Machine-learning estimates, not calculations

ML-predicted HSE06 gives the Fe_C-Cu_i complex in 4H-SiC (remark: shallow levels aren't counted) a +1/0 ionization level above the VBM of 1.51 eV.
estimated HSE06 gives the Fe_Hf substitutional defect with an empty O lattice site as its nearest neighbour in HfO2 [Pca21] (remark: shallow levels aren't counted) a ε(+2/+1) referenced to the valence band edge of 1.04 eV.